Surrogate-model predictions

ML-predicted HSE06 gives N_S + V_S complex [+1] in ZnS (zinc-blende) a migration enthalpy of 1.99 eV.

estimated HSE06 predicts that a palladium atom occupying a silicon site next to a Se_Si substitution in c-Si has a binding energy evaluated at the conduction band's bottom of 1.24 eV.

ML-predicted HSE06 predicts that In on B's site next to Na on B's site in zinc-blende BAs (remark: shallow levels aren't counted) has a -1/-2 level relative to the VBM of 1.19 eV.

surrogate r2SCAN predicts that N migration by the interstitial mechanism in Co (space group P63/mmc) (hcp) has a long-range migration barrier of 1.2 eV.

estimated HSE06 gives the nearest-neighbour configuration of the C-on-N substitution and the Zn_Si substitutional defect in beta-Si3N4 a binding energy (positive if they attract) (C_N(+1) + Zn_Si(-1) → C_N–Zn_Si(0)) of 1.59 eV.

estimated HSE06 predicts that a single N interstitial with Ca at a site normally held by Hf as its nearest neighbour in polar orthorhombic HfO2 has a fixed-charge binding energy for Ca_Hf(-2) + N_i(+2) → Ca_Hf–N_i(0) of 1.27 eV.

ML-predicted HSE06 predicts that the As_Si-Na_Si complex in alpha-quartz SiO2 has a binding energy of the complex formed via As_Si(+1) + Na_Si(-2) → As_Si–Na_Si(-1) of 2.61 eV.

ML-predicted HSE gives scandium at the silicon position next to vanadium at the carbon position in 4H-silicon carbide (remark: shallow levels aren't counted) a (−/0) CTL above the VBM of 2.52 eV.